Surrogate-model predictions

[ML-estimated r2SCAN+rVV10] CsH (100) (Fm-3m) grown on SrNiF6 (11-20) (R-3m): ideal work of separation (W_sep) = 1.1 J/m²
[ML-estimated r2SCAN+rVV10] CuI (100) (F-43m) grown on CdSe (100) (F-43m): ideal work of separation (W_sep) = 0.7 J/m²
[ML-estimated r2SCAN+rVV10] Ir (001)/YOF (0001) stack (remark: this method failed a lab check: a work of adhesion's change between two substrates): separation work = 0.6 J/m²
[ML-estimated r2SCAN+rVV10] Pmn21 WTe2(001) on Cmcm HfSi2(010): ideal work of separation (W_sep) = 1.3 J/m²
[ML-estimated r2SCAN+rVV10] Co (0001) (P63/mmc) grown on PbBi2S4 (001) (Pnma) (remark: this method failed a lab check: work of separation): ideal work of separation (W_sep) = 1.9 J/m²
[ML-estimated r2SCAN+rVV10] Mo (100) (Im-3m) grown on Ir3Si (001) (I4/mcm): ideal work of separation (W_sep) = 5.5 J/m²
[ML-estimated r2SCAN+rVV10] La (111) (Fm-3m) grown on Hf2S (0001) (P63/mmc): ideal work of separation (W_sep) = 2.7 J/m²
[ML-estimated r2SCAN+rVV10] P6222 NbSi2(0001) on Pbcn FeAl3Si2(110): ideal work of separation (W_sep) = 2.9 J/m²